Estimates, from a fitted model

Columns: ML-estimated enthalpy of formation [eV atom⁻¹]; ML-estimated mean atomic volume [Å³]; ML-estimated bulk modulus [GPa]; ML-estimated melting point [kelvins]
V7Pb -0.04 14.6 156 1700
Zr3SiGe4 -0.75 17.8 125 1800
Mg2Si2Ti -0.37 17.5 83 1500
Cd0.3Zn0.7O -1.63 13.0 129 1800
GaFeSe4 -0.46 23 33.9 1000
FeBiSI7 -0.23 39 12.7 560
AuCl4Li -0.92 24 16.6 490
NbCr5 (F-43m, no. 216) 0.03 13.0 218 2000